{"compound": "amorphous Ge29Sb6Si8Te57", "method": "ML-r2SCAN+rVV10", "remark": "a learned potential made the glass", "gravimetric density [g/cm3]": 5.3}
{"compound": "amorphous Zr₀.₅₈Hf₀.₄₂O₁.₅N₀.₃₃", "method": "ML-r2SCAN+rVV10", "remark": "a learned potential made the glass", "gravimetric density [g/cm3]": 7.3}
{"compound": "amorphous Co₆₆Ta₂₄Si₁₀", "method": "ML-r²SCAN", "remark": "a learned potential made the glass", "gravimetric density [g/cm3]": 11.4}
{"compound": "amorphous GeO₂-SiO₂ (molar ratio 84:16)", "method": "ML-r2SCAN+rVV10", "remark": "a learned potential made the glass", "gravimetric density [g/cm3]": 3.4}
{"compound": "amorphous Fe68Ti11C10Si11", "method": "ML-r²SCAN", "remark": "a learned potential made the glass", "gravimetric density [g/cm3]": 6.7}
{"compound": "amorphous WO₃–Al₂O₃–La₂O₃–MgO (42.8 mol% WO₃, 20.7 mol% Al₂O₃, 17.2 mol% La₂O₃, 19.3 mol% MgO)", "method": "ML-r2SCAN+rVV10", "remark": "a learned potential made the glass", "gravimetric density [g/cm3]": 5.5}
{"compound": "amorphous Si₀.₆₂B₀.₂₆Zr₀.₁₂O₁.₁N₀.₅₂", "method": "ML-r2SCAN+rVV10", "remark": "a learned potential made the glass", "gravimetric density [g/cm3]": 2.8}
{"compound": "amorphous SiO₂-B₂O₃-GeO₂ (molar ratio 90.1:4.7:5.2)", "method": "ML-r2SCAN+rVV10", "remark": "a learned potential made the glass", "gravimetric density [g/cm3]": 2.3}
{"compound": "amorphous Si66Al23Y11 oxynitride with 66% N", "method": "ML-r2SCAN+rVV10", "remark": "a learned potential made the glass", "gravimetric density [g/cm3]": 3.3}
{"compound": "amorphous Al₅₁In₁₉As₁₈Ge₁₂", "method": "ML-r2SCAN+rVV10", "remark": "a learned potential made the glass", "gravimetric density [g/cm3]": 4.7}
{"compound": "amorphous La₂O₃-SiO₂ (molar ratio 86.9:13.1)", "method": "ML-r2SCAN+rVV10", "remark": "a learned potential made the glass", "gravimetric density [g/cm3]": 6.1}
{"compound": "amorphous HfO₂–Al₂O₃–SiO₂ (48.8 mol% HfO₂, 22 mol% Al₂O₃, 29.3 mol% SiO₂)", "method": "ML-r2SCAN+rVV10", "remark": "a learned potential made the glass", "gravimetric density [g/cm3]": 5.7}
{"compound": "amorphous Zr98Ti2 oxide", "method": "ML-r2SCAN+rVV10", "remark": "a learned potential made the glass", "gravimetric density [g/cm3]": 5.5}
{"compound": "amorphous Co63Ge28Au9 oxide", "method": "ML-r2SCAN+rVV10", "remark": "a learned potential made the glass", "gravimetric density [g/cm3]": 5.5}
{"compound": "amorphous SiO₂–HfO₂–SrO (49 mol% SiO₂, 39 mol% HfO₂, 12 mol% SrO)", "method": "ML-r2SCAN+rVV10", "remark": "a learned potential made the glass", "gravimetric density [g/cm3]": 5.2}
{"compound": "amorphous Hf64Ge29Ir7 oxynitride with 15% N", "method": "ML-r2SCAN+rVV10", "remark": "a learned potential made the glass", "gravimetric density [g/cm3]": 8.2}
{"compound": "amorphous Al31Hf28Zr25Si16 oxynitride with 9% N", "method": "ML-r2SCAN+rVV10", "remark": "a learned potential made the glass", "gravimetric density [g/cm3]": 5.7}
{"compound": "amorphous Fe₅₁Co₂₃Ta₁₄W₁₂", "method": "ML-r²SCAN", "remark": "a learned potential made the glass", "gravimetric density [g/cm3]": 11.5}
{"compound": "amorphous SnO₂-TiO₂ (molar ratio 65:35)", "method": "ML-r2SCAN+rVV10", "remark": "a learned potential made the glass", "gravimetric density [g/cm3]": 5.7}
{"compound": "amorphous Ga₆₉Se₃₁", "method": "ML-r2SCAN+rVV10", "remark": "a learned potential made the glass", "gravimetric density [g/cm3]": 5.2}
{"compound": "amorphous As35Ge28P6Se31", "method": "ML-r2SCAN+rVV10", "remark": "a learned potential made the glass", "gravimetric density [g/cm3]": 4.6}
{"compound": "amorphous Fe88Si12 oxide", "method": "ML-r2SCAN+rVV10", "remark": "a learned potential made the glass", "gravimetric density [g/cm3]": 4.7}
{"compound": "amorphous As₃₀Nb₁₀S₆₀", "method": "ML-r2SCAN+rVV10", "remark": "a learned potential made the glass", "gravimetric density [g/cm3]": 3.2}
{"compound": "amorphous Ga80Si20 oxide", "method": "ML-r2SCAN+rVV10", "remark": "a learned potential made the glass", "gravimetric density [g/cm3]": 4.5}
{"compound": "amorphous Ta₂O₅–WO₃–HfO₂–GeO₂ (53.8 mol% Ta₂O₅, 21.5 mol% WO₃, 12.3 mol% HfO₂, 12.3 mol% GeO₂)", "method": "ML-r2SCAN+rVV10", "remark": "a learned potential made the glass", "gravimetric density [g/cm3]": 7.0}
{"compound": "amorphous Ga₂O₃-La₂O₃ (molar ratio 60:40)", "method": "ML-r2SCAN+rVV10", "remark": "a learned potential made the glass", "gravimetric density [g/cm3]": 5.6}
{"compound": "amorphous S₄₃Ge₄₂Se₁₅", "method": "ML-r2SCAN+rVV10", "remark": "a learned potential made the glass", "gravimetric density [g/cm3]": 3.6}
{"compound": "amorphous Ge₇₇Se₁₉Si₄", "method": "ML-r2SCAN+rVV10", "remark": "a learned potential made the glass", "gravimetric density [g/cm3]": 5.0}
{"compound": "amorphous Te₅₆S₂₄Ge₂₀", "method": "ML-r2SCAN+rVV10", "remark": "a learned potential made the glass", "gravimetric density [g/cm3]": 4.7}
{"compound": "amorphous Si₀.₆₈Y₀.₃₂O₁.₂₅N₀.₃₉", "method": "ML-r2SCAN+rVV10", "remark": "a learned potential made the glass", "gravimetric density [g/cm3]": 3.5}
{"compound": "amorphous Ge17Si20Sr10Se53", "method": "ML-r2SCAN+rVV10", "remark": "a learned potential made the glass", "gravimetric density [g/cm3]": 4.0}
{"compound": "amorphous Si₀.₉₁Zr₀.₀₉O₀.₂₇N₁.₁₅", "method": "ML-r2SCAN+rVV10", "remark": "a learned potential made the glass", "gravimetric density [g/cm3]": 3.2}